ML-r2SCAN predicts that TiCo2Al9 (space group P6/mmm, hexagonal) has a bulk modulus of 117 GPa.
ML-r2SCAN+rVV10 gives Ca4As2Te (space group P2_1, monoclinic) a bulk modulus of 41.9 GPa.
ML-r2SCAN+U gives Ra8Cr7AsF40 (space group P1, triclinic) a bulk modulus of 42.7 GPa.
ML-r2SCAN gives Mg3Al7Si4O22 (space group Amm2) a bulk modulus of 153 GPa.
ML-PBEsol gives La6Ti3Al6Si2Ge3 (space group I-4m2, tetragonal) a bulk modulus of 76 GPa.
ML-r2SCAN predicts that CaMgGa2 (space group I-42d) has a bulk modulus of 46.1 GPa.
ML-r2SCAN predicts that Pt6IrIn2 (space group P-62m, hexagonal) has a bulk modulus of 215 GPa.
ML-r2SCAN+rVV10 predicts that La7Zr2RuPb7O13 (space group R-3m, rhombohedral) has a bulk modulus of 83 GPa.
ML-PBEsol predicts that NiSi2Cu (space group P4/mmm) has a bulk modulus of 164 GPa.
ML-r2SCAN predicts that ScNiCu (space group Cmcm) has a bulk modulus of 127 GPa.
ML-r2SCAN+rVV10 predicts that LaGeSb (space group Cmcm, orthorhombic) has a bulk modulus of 68 GPa.
ML-r2SCAN predicts that Nb4WIr5 (space group P4/mmm, tetragonal) has a bulk modulus of 291 GPa.
ML-r2SCAN predicts that Ba3Pd4Mg2 (space group P2/m, monoclinic) has a bulk modulus of 40.4 GPa.
ML-r2SCAN predicts that ScCoNi2C (space group P4/mmm) has a bulk modulus of 188 GPa.
ML-r2SCAN gives Na2SrLaMgScN4 (space group P2_1, monoclinic) a bulk modulus of 78 GPa.
ML-r2SCAN predicts that La2CoPdC (space group P4/mmm, tetragonal) has a bulk modulus of 94 GPa.
ML-r2SCAN predicts that V14Ga5Ge3Pt6 (space group P4/mmm, tetragonal) has a bulk modulus of 163 GPa.
ML-r2SCAN+rVV10 gives Li2PbF6 (lithium hexafluoroplumbate(IV)) (space group P-3m1, trigonal) a bulk modulus of 53 GPa.
ML-r2SCAN predicts that Sc20S9N5O6 (space group P-3m1, trigonal) has a bulk modulus of 146 GPa.
ML-r2SCAN gives CoPt5As (space group P4/mmm, tetragonal) a bulk modulus of 221 GPa.
ML-r2SCAN+U predicts that Mg3GeO5 (space group P21/m) has a bulk modulus of 118 GPa.
ML-r2SCAN gives CuGa5O8 (space group F-43m, cubic) a bulk modulus of 190 GPa.
ML-r2SCAN+rVV10 gives C2H12MoN6O4 (space group P21/m) a bulk modulus of 20.4 GPa.
ML-r2SCAN predicts that Sc5Ir4Cu (space group P4/mmm, tetragonal) has a bulk modulus of 155 GPa.